The following values are all machine-learning estimates of the named functional's results, rather than calculations or measurements. Some random noise has been added.

Checked the ML-predicted r2SCAN+rVV10 relaxed interfacial work of separation for the Nb(110)/rock salt-type HfN(110) interface with an amount of H equivalent to 0.91 ML (remark: this method has passed no lab check, and failed one on pairs that react) and got 2.35 J/m².
At the ML-predicted r2SCAN+rVV10 level, the work of separation (relaxed, with the impurity staying on whichever surface gives the lower energy) for Cu(111) on LaGaO3(100) (orthorhombic perovskite structure) with 6.2e14 F atoms per square centimetre where the two meet (remark: this method failed a lab check: a work of adhesion's change between two substrates) is 1.7 J/m².
ML-predicted r2SCAN | the Sb(0001)/NiSi(011) (MnP structure) interface with C at a dose of 5.0e14 cm^-2 (remark: not checked against measurements) | separation energy per unit area (after relaxation, impurity kept on the side that minimizes the energy) | 0.81 J/m²
Based on ML-predicted r2SCAN+rVV10, the work of separation (relaxed separated slabs minus the joined interface, per unit area, with the impurity on its preferred side) for Al(111) in contact with tugarinovite-type MoO2(010) across an interface containing S at a coverage of 1.25 ML (remark: this method has passed no lab check, and failed one on pairs that react) is estimated at 1.2 J/m2.
The ML-predicted r2SCAN+rVV10 functional places the interfacial work of separation for the Pt(001)/MgO(110) (rock salt structure) boundary decorated with 6.0e14 atoms/cm² of F (remark: this method failed a lab check: a work of adhesion's change between two substrates) at 1.5 J/m².
As for the Rh(111)/Ti-ended 312 MAX-type Ti3SiC2(0001) boundary decorated with 14.1 F atoms per square nanometre (remark: this method has passed no lab check, and failed one on pairs that react), the work of separation with ML-predicted r2SCAN+rVV10 comes out at 0.4 J/m².
Turning to the Pb(001)/Si-ended Mo3Si(110) (A15 structure) interface after the addition of 4.0 atoms/nm² of C (remark: this method has passed no lab check, and failed one on pairs that react), the ML-predicted r2SCAN+rVV10 relaxed interfacial work of separation amounts to 1.10 J/m².
We consider Bi(0001) deposited over 8.9e14 Zr atoms per square centimetre on TaN(10-10) (tungsten carbide structure) (remark: this method has passed no lab check, and failed one on pairs that react), for which the ML-predicted r2SCAN+rVV10 relaxed film-substrate work of separation is about 2.6 J/m2.
In the ML-predicted r2SCAN description of the Al3Sc(111)/ZrC(001) (rock salt structure) interface with 1.1e15 atoms/cm² of H (remark: not checked against measurements), the work of separation (relaxed separated slabs minus the joined interface, per unit area, with the impurity on its preferred side) is about 1.2 J/m².
Result for the Cr(110)/rock salt-type TaN(110) interface after the addition of 2.4e14 H atoms per square centimetre (remark: this method has passed no lab check, and failed one on pairs that react), ML-predicted r2SCAN+rVV10 level, relaxed separation work (lower of the values for leaving the impurity on the film or on the substrate): 3.75 J/m2.
Question: For Ir(001) in contact with TiO2-ended cubic perovskite-type BaTiO3(001) across an interface containing 6.3 atoms of B per square nanometre (remark: this method failed a lab check: a work of adhesion's change between two substrates), what is the impurity-modified work of separation in ML-predicted r2SCAN+rVV10? Answer: about 2.72 J/m2.
The ML-predicted r2SCAN number for the interfacial work of separation (both surfaces relaxed, impurity retained by the one that binds it more strongly) of In(101) bonded to Mn5Si3-type Ti5Si3(10-10) with 9.7 N atoms per square nanometre in between (remark: not checked against measurements) is about 0.6 J/m2.
The relaxed work of separation (impurity left on the energetically preferred surface) that ML-predicted r2SCAN assigns to an overlayer of Ag(111) on W2C(111) (ζ-Fe2N structure) with 2.0e14 atoms/cm² of H at the buried interface (remark: not checked against measurements) is about 1.5 J/m².
The ML-predicted r2SCAN+rVV10 functional places the impurity-modified work of separation for CuAu(101) bonded to MoB(112) (α-MoB structure) with 13.0 atoms of F per square nanometre in between (remark: this method has passed no lab check, and failed one on pairs that react) at about 0.7 J/m2.
For a system consisting of Bi(0001)/W-ended W2B(001) (CuAl2 structure) with N at a dose of 6.5e14 cm^-2 between film and substrate (remark: this method has passed no lab check, and failed one on pairs that react), the ML-predicted r2SCAN+rVV10 work of separation after relaxation is about 1.0 J/m2.
